Compound; Theory; Rigid work of separation [J/m²]
monolayer HfS2 on PtTe; ML-r2SCAN+rVV10; 0.28
Cr (110) contact to 1L-Sb2Te3; ML-r2SCAN+rVV10; 3.34
Cd (0001) contact to 1L-SnSe; ML-r2SCAN+rVV10; 0.56
Zn (0001) contact to 1L-WSe2; ML-r2SCAN+rVV10; 0.43
Y (0001) contact to 1L-HfSe2; ML-r2SCAN+rVV10; 2.13
As (0001) contact to 1L-TiS3; ML-r2SCAN+rVV10; 0.32
Bi (0001) contact to 1L-GaSe; ML-r2SCAN+rVV10; 0.23
Rh (100) contact to 1L-HfS2; ML-r2SCAN+rVV10; 2.02
monolayer SnSe on Cu(100); ML-r2SCAN+rVV10; 1.19
monolayer WSSe (Se side down) on Ti2CCl2; ML-r2SCAN+rVV10; 0.29
Rh (111) contact to 1L-MoTe2; ML-r2SCAN+rVV10; 1.68
Rh (111) contact to 1L-Bi2Te3; ML-r2SCAN+rVV10; 1.89
monolayer MoSSe (S side down) on Ir(110); ML-r2SCAN+rVV10; 1.93
In (101) contact to 1L-MoS2; ML-r2SCAN+rVV10; 0.46
W (111) contact to 1L-GaTe; ML-r2SCAN+rVV10; 3.29
HfSiS contact to 1L-TiS3; ML-r2SCAN+rVV10; 0.33
Au (110) contact to 1L-MoSSe (S side down); ML-r2SCAN+rVV10; 0.83
monolayer SnS on ZrSiSe; ML-r2SCAN+rVV10; 0.34
NbS2 contact to 1L-PtS2; ML-r2SCAN+rVV10; 0.29
HfSiS contact to 1L-α-In2Se3 (tetrahedral In down); ML-r2SCAN+rVV10; 0.29
Y (0001) contact to 1L-PdSe2; ML-r2SCAN+rVV10; 5.46
Mo (111) contact to 1L-MoSi2N4; ML-r2SCAN+rVV10; 0.54
monolayer SnSe2 on Bi(0001); ML-r2SCAN+rVV10; 0.37
monolayer MoTe2 on Sb(0001); ML-r2SCAN+rVV10; 0.27
Ru (11-20) contact to 1L-antimonene; ML-r2SCAN+rVV10; 4.67
monolayer ZrS2 on NbC(100); ML-r2SCAN+rVV10; 1.06
Co (10-10) contact to 1L-MoSi2N4; ML-r2SCAN+rVV10; 0.55
TaSe2 contact to 1L-WSe2; ML-r2SCAN+rVV10; 0.32
Ag (111) contact to 1L-ZrSe2; ML-r2SCAN+rVV10; 0.84
VTe2 contact to 1L-PtS2; ML-r2SCAN+rVV10; 0.29
monolayer PtS2 on Cu(111); ML-r2SCAN+rVV10; 1.34
CoSi2 (110) contact to 1L-Sb2Te3; ML-r2SCAN+rVV10; 1.19